Source of all values: a machine-learned model estimating the named method's output, not calculations or measurements. Some random noise has been added.

Evaluating the relaxed work of separation (impurity left on the energetically preferred surface) for the Nb(110)/YF3(010) interface with S impurities at 3.6e14 cm⁻² (remark: not checked against measurements) with estimated r2SCAN meta-GGA gives about 0.7 J/m².
Entry for the Ag(111)/OsB2(210) stack with 13.8 atoms/nm² of B between the layers (remark: not checked against measurements): estimated r2SCAN meta-GGA interfacial work of separation = 1.3 J/m².
Note on Cu(111) in contact with TiSi-terminated Ti5Si3(0001) across an interface containing S at a coverage of 0.11 ML (remark: this method has passed no lab check, and failed one on pairs that react): interfacial work of separation (both surfaces relaxed, impurity retained by the one that binds it more strongly) with estimated r2SCAN+rVV10 is 1.9 J/m².
The short answer is that the estimated r2SCAN meta-GGA relaxed work of separation (impurity left on the energetically preferred surface) for ZnAl2O4(001) coated with Ni(111), with 1/4 ML of H at the boundary (remark: not checked against measurements) is 1.16 J/m².
The estimated r2SCAN meta-GGA prediction for the relaxed interfacial work of separation of the Nb(110)-on-tetragonal zirconia-type HfO2(101) interface carrying N at a coverage of 3/4 ML (remark: not checked against measurements) is 1.0 J/m².
The estimated r2SCAN+rVV10 result for the work of separation after relaxation of the interface between Ag(001) and tetragonal zirconia-type ZrO2(101) containing C at a dose of 6.6e14 cm^-2 (remark: this method failed a lab check: a work of adhesion's change between two substrates) is about 0.6 J/m².
The short answer is that the estimated r2SCAN meta-GGA separation energy per unit area (after relaxation, impurity kept on the side that minimizes the energy) for the interface between Pd(001) and PtCoO2(11-20) containing 3.5e14 atoms/cm² of O (remark: not checked against measurements) is 2.11 J/m².
Entry for the Ag(111)/ReB2(11-20) interface with Si impurities at 1.1e15 cm⁻² (remark: this method has passed no lab check, and failed one on pairs that react): estimated r2SCAN+rVV10 interfacial work of separation (both surfaces relaxed, impurity retained by the one that binds it more strongly) = 1.6 J/m².
Estimated r2SCAN meta-GGA relaxed work of adhesion for the Cr(110)/Ni2Si(100) boundary decorated with an amount of N equivalent to 0.50 ML (remark: not checked against measurements): about 2.0 J/m².
The estimated r2SCAN+rVV10 value of the impurity-modified work of separation for an interface holding H at a coverage of 0.19 ML between Al(111) and MgB-terminated MgB2(10-14) (remark: this method has passed no lab check, and failed one on pairs that react) is about 1.7 J/m².
Evaluating the relaxed film-substrate work of separation for the Al(111)/N-terminated Ti3AlN(001) interface with C impurities at 8.9e14 cm⁻² (remark: not checked against measurements) with estimated r2SCAN meta-GGA gives about 1.3 J/m².
This section concerns the Sn(100)/MoB2(10-14) interface after the addition of 2.1e14 F atoms per square centimetre (remark: not checked against measurements), whose interfacial work of separation in estimated r2SCAN meta-GGA is about 0.8 J/m².
The value we adopt for the estimated r2SCAN meta-GGA work of adhesion (energy per area to part the interface into relaxed surfaces, leaving the impurity where the energy is lower) of B-terminated Ta2B(001) covered first with 1.0e15 atoms/cm² of Mn and then with La(111) (remark: not checked against measurements) is 3.42 J/m².
Entry for the Sr(001)/ZrN(110) interface with Cl at a coverage of 0.86 ML (remark: not checked against measurements): estimated r2SCAN meta-GGA relaxed separation work (lower of the values for leaving the impurity on the film or on the substrate) = 1.4 J/m².
For an interface holding 6.2 atoms of P per square nanometre between Au(001) and OsO2(110) (remark: not checked against measurements), the estimated r2SCAN meta-GGA film-substrate work of separation (including relaxation, with the impurity remaining on the surface where it is more stable) is about 1.03 J/m².
The estimated r2SCAN+rVV10 data give the relaxed work of adhesion for the Cr(110)/N-terminated Ti3AlN(001) boundary decorated with 1.3e15 atoms/cm² of Mg (remark: this method has passed no lab check, and failed one on pairs that react) as 1.86 J/m².
Note on Sn(100) on ZnAl2O4(001) with 1.1e15 atoms/cm² of F where the two meet (remark: not checked against measurements): work of separation with estimated r2SCAN meta-GGA is 0.7 J/m².
According to estimated r2SCAN+rVV10, the work of separation (relaxed, with the impurity staying on whichever surface gives the lower energy) for Pb(111) bonded to RuB2(110) with N at 3.6 atoms per nm² in between (remark: this method has passed no lab check, and failed one on pairs that react) equals about 1.5 J/m².
